Estimates for ideal, clean interfaces

Within estimated r2SCAN+rVV10, Pnma ZrPtGe(101) on R-3m NaTmS2(0001) (remark: this method failed a lab check: work of separation) is found to have a work of separation of 1.1 J/m².